Learned estimates of DFT results for possibly hypothetical materials:

Within ML-r²SCAN+rVV10 with HSE06 band edges, Nb(110) on GeO2(0001) (quartz structure) is found to have an electron barrier of 0.8 eV.
Rh(001)/CaZrO₃(001) was studied in ML-r²SCAN+rVV10 with HSE06 band edges, where its electron barrier equals 2.3 eV.
Within ML-r²SCAN+rVV10 with HSE06 band edges, NiAl(110)/HfGeO₄(001) is found to have an electron barrier of 1.7 eV.
Within ML-r²SCAN+rVV10 with HSE06 band edges, Hf(0001) on LiAlO2(100) (γ-LiAlO2 structure) is found to have an electron barrier of 1.8 eV.
Co(0001)/SrO-ended SrTiO₃(001) was studied in ML-r²SCAN+rVV10 with HSE06 band edges, where its electron barrier equals 0.7 eV.
CuZn(110)/Si-ended La₂SiO₅(010) was studied in ML-r²SCAN+rVV10 with HSE06 band edges, where its electron barrier equals 2.3 eV.
CuAu(101)/β-silicon nitride-structured Si₃N₄(0001) was studied in ML-r²SCAN+rVV10 with HSE06 band edges, where its electron barrier equals 4.0 eV.
Pb(111)/MgGa₂O₄(001) was studied in ML-r²SCAN+rVV10 with HSE06 band edges, where its electron barrier equals 1.3 eV.
Al(111) on LiNbO3(11−20) (lithium niobate structure) was studied in ML-r²SCAN+rVV10 with HSE06 band edges, where its electron barrier equals 0.6 eV.
Within ML-r²SCAN+rVV10 with HSE06 band edges, V(110)/β-gallia-structured Ga₂O₃(100) is found to have an electron barrier of 0.1 eV.
Cu(001)/α-cristobalite-structured SiO₂(001) was studied in ML-r²SCAN+rVV10 with HSE06 band edges, where its electron barrier equals 3.4 eV.
W(110)/MgO(001) was studied in ML-r²SCAN+rVV10 with HSE06 band edges, where its electron barrier equals 3.3 eV.
In(101)/α-silicon nitride-structured Si₃N₄(0001) was studied in ML-r²SCAN+rVV10 with HSE06 band edges, where its electron barrier equals 3.9 eV.
Fe(110)/YF₃(010) was studied in ML-r²SCAN+rVV10 with HSE06 band edges, where its electron barrier equals 3.6 eV.
Within ML-r²SCAN+rVV10 with HSE06 band edges, Cr(110)/Sc₂Si₂O₇(111) is found to have an electron barrier of 1.8 eV.
Within ML-r²SCAN+rVV10 with HSE06 band edges, Tl(0001)/Sr-ended SrSnO₃(010) is found to have an electron barrier of 0.6 eV.